Estimates, from a fitted model

# ML-estimated Vickers hardness [gigapascals]; ML-estimated rigidity modulus [GPa]
Hg3I2F2 = 0.64 9.0
V0.49Ge3.51 = 5.0 57
TaCrB2 = 25.2 210
P2_1 Cs4BaO3 = 1.15 7.8
Ni1.5Pt1.5Mo = 4.19 108
V3.14Ge0.86 = 8.1 67
As2.8032P0.1168Pb0.02Te1.01Se1.73S0.32 = 0.95 13.7
Ti2Pt2GaBi = 5.8 56
Nd5SiB2 = 3.45 27.3
I-4m2 KSn3 = 1.02 11.3
Zr(Mn3Si2)2 = 12.3 106
P6_3/mmc Ti2Al0.8Sn0.2N = 3.83 108
Ti0.3Hf0.7C = 28.0 189
Mn2NdRh0.02Si1.98 = 6.3 73
CrBi = 1.81 30.3
SiBi1.32Sb0.55O0.05 = 1.62 15.1
Tb0.92Gd0.08FeO3 = 9.2 84
Sr2CaAs2 = 2.58 21.9
PtW2 = 9.1 137
YAlV2C2 = 8.3 104
Gd3Se2O2Cl = 3.68 34.5
TiMn2O6 = 11.7 111
Ti2ZrC3 = 26.6 178
CeSi3 = 4.53 61